CeH2CAs2O6 in C2/m by ML-r²SCAN+U shifted to the HSE06 gap => α_direct at λ = 589 nm 0.0 per μm
I1 Na1 O6 Ra2 in Fm-3m by ML-r²SCAN shifted to the HSE06 gap => α_direct at λ = 589 nm 0.0 per μm
bismuth gold chloride (BiAuCl6) in P-1 by ML-r²SCAN+rVV10 shifted to the HSE06 gap => α_direct at λ = 589 nm 0.0 per μm
C6H6BrN in P21/c by ML-r²SCAN+rVV10 shifted to the HSE06 gap => α_direct at λ = 589 nm 0.0 per μm
Ac2(CAg2)Se2 in C2/m by ML-r²SCAN shifted to the HSE06 gap => α_direct at λ = 589 nm 5.9 per μm
Cu2 Ge1 S4 Sr1 in P3121 by ML-r²SCAN shifted to the HSE06 gap => α_direct at λ = 589 nm 0.0 per μm
gadolinium thallium bromide (GdTlBr6) in C2 by ML-r²SCAN+rVV10 shifted to the HSE06 gap => α_direct at λ = 589 nm 0.0 per μm
At1 Gd1 O6 Zn2 in R3 by ML-r²SCAN shifted to the HSE06 gap with spin–orbit coupling => α_direct at λ = 589 nm 0.0 per μm
N2 O2 Si2 Sr1 in Cmc21 by ML-r²SCAN shifted to the HSE06 gap => α_direct at λ = 589 nm 0.0 per μm
NaYNbBr3O12 in P213 by ML-r²SCAN shifted to the HSE06 gap => α_direct at λ = 589 nm 0.0 per μm
NaMn(CH2)4 in C2/c by ML-r²SCAN shifted to the HSE06 gap => α_direct at λ = 589 nm 0.0 per μm
Br13 Ca6 Hg2 In4 P1 in P-42m by ML-r²SCAN+rVV10 shifted to the HSE06 gap => α_direct at λ = 589 nm 4.9 per μm
Ca4BiNI2 in P2/m by ML-r²SCAN shifted to the HSE06 gap with spin–orbit coupling => α_direct at λ = 589 nm 6.3 per μm
Ca7 Cl2 H12 in Cc by ML-r²SCAN shifted to the HSE06 gap => α_direct at λ = 589 nm 0.0 per μm
calcium gallium rhodium oxide (Ca2GaRhO6) in P21/c by ML-r²SCAN shifted to the HSE06 gap => α_direct at λ = 589 nm 32.1 per μm
O5 Si1 Sn3 in P21 by ML-r²SCAN shifted to the HSE06 gap => α_direct at λ = 589 nm 0.1 per μm